Learned estimates of DFT results for known or invented materials (not calculations)

Compound, Space group, Method, Result
Ba-Ir-Pt compound Ba₂IrPt₂, "C2/m, monoclinic", ML-r²SCAN, predicted band gap with spin-orbit coupling 0.00 eV
Sr-Ag-Au compound Sr₂AgAu₃, "P4mm, tetragonal", ML-r²SCAN, elastic constant (C13) 39 GPa
Ba3SbN, P63/mmc, ML-HSE06, predicted least direct gap with spin-orbit coupling 1.32 eV
BaCoO₆Se₂, "P2₁, monoclinic", ML-r2SCAN+U shifted to the HSE06 gap, onset of direct absorption at 1 per μm 4.62 eV
calcium magnesium telluride (CaMg₅Te₆), "C2/m, monoclinic", ML-r²SCAN, hole Frohlich coupling 1.46
MnCuAuGa, F-43m, ML-r²SCAN, plasmonic quality −ε1/ε2 at 633 nm 0.58
BCoIr₂N₁₃, "C2/m, monoclinic", ML-r²SCAN, volume 11.7 Å³/atom
Bi11PF36, C2, ML-r2SCAN0, density 7.30 g/cm³
gold(III) phosphate, "C2/c, monoclinic", ML-HSE06, birefringence 0.289
cubic BaSe (100)/cubic RbCl (100) junction, -, ML-r2SCAN+rVV10 with HSE06 band edges, conduction offset (film less substrate) -0.85 eV
Ta-Fe-Co compound Ta₃Fe₂Co, "C2/m, monoclinic", ML-r²SCAN, states at Fermi level with spin-orbit coupling 0.69 per eV per atom
Au₃Ge₂P₆Si₃, "I4̄3m, cubic", ML-r2SCAN+rVV10, elastic constant (C12) 65 GPa
Sc-Cu-Al compound Sc₃CuAl₅, "Amm2, orthorhombic", ML-r²SCAN, colour CIELAB (L*) 79.1
Th9Sn2Bi4SbAs2, C2/m, ML-r2SCAN+rVV10, density 10.1 g/cm³
Fe-Co-Al compound FeCoAl₃, "I4mm, tetragonal", ML-r²SCAN, interband ε2 (0.75 eV) 22.5
Ba₅O₁₀Sb₂, "C222₁, orthorhombic", ML-r²SCAN, elastic constant (C66) 32.8 GPa